In0.9375Ga0.0625P/GaAs0.125P0.875 on GaAs(001) | ML-HSE06+SOC (remark: this method failed a lab check) | hole barrier from the first layer into the second: -0.06 eV
AlxGa1−xAs (x = 0.5625)/Ge heterojunction (substrate: Al0.8125Ga0.1875As(001)) | ML-HSE06+SOC (remark: this method failed a lab check) | hole barrier from the first layer into the second: -0.95 eV
InxGa1−xAs (x = 0.125)/AlxGa1−xAs (x = 0.4375) heterojunction (substrate: Al0.5Ga0.5P(001)) | ML-HSE06+SOC (remark: this method failed a lab check) | hole barrier from the first layer into the second: 0.33 eV
Al0.25Ga0.75As0.8125P0.1875/GaAs1−xSbx (x = 0.1875) heterojunction (substrate: GaSb(001)) | ML-HSE06+SOC (remark: this method failed a lab check) | hole barrier from the first layer into the second: -0.23 eV
In0.875Al0.125As0.375P0.625/GaAs0.3125P0.1875Sb0.5 heterojunction (substrate: InP(001)) | ML-HSE06+SOC (remark: this method failed a lab check) | hole barrier from the first layer into the second: -0.64 eV
InAs1−xPx (x = 0.8125)/Al0.75Ga0.25As0.5625P0.4375 heterojunction (substrate: In0.8125Al0.1875P(001)) | ML-HSE06+SOC (remark: this method failed a lab check) | hole barrier from the first layer into the second: 0.13 eV
ZnTe/CdS0.375Se0.375Te0.25 heterojunction (substrate: GaAs(001)) | ML-HSE06+SOC (remark: this method failed a lab check) | hole barrier from the first layer into the second: 0.70 eV
In0.625Ga0.375As0.625Sb0.375/AlAs1−xSbx (x = 0.75) heterojunction (substrate: AlAs0.3125Sb0.6875(001)) | ML-HSE06+SOC (remark: this method failed a lab check) | hole barrier from the first layer into the second: 0.29 eV
GaAs1−xSbx (x = 0.4375)/InxGa1−xP (x = 0.3125) heterojunction (substrate: GaSb(001)) | ML-HSE06+SOC (remark: this method failed a lab check) | hole barrier from the first layer into the second: 0.39 eV
AlxGa1−xP (x = 0.5625)/InxAl1−xAs (x = 0.75) heterojunction (substrate: GaSb(110)) | ML-HSE06+SOC (remark: this method failed a lab check) | hole barrier from the first layer into the second: -0.11 eV
InxAl1−xAs (x = 0.625)/In0.0625Al0.9375As0.125Sb0.875 heterojunction (substrate: InP(001)) | ML-HSE06+SOC (remark: this method failed a lab check) | hole barrier from the first layer into the second: -0.60 eV
In0.3125Al0.125Ga0.5625N/AlxGa1−xN (x = 0.5) heterojunction (substrate: ZnO(0001)) | ML-HSE06+SOC (remark: this method failed a lab check) | hole barrier from the first layer into the second: 0.43 eV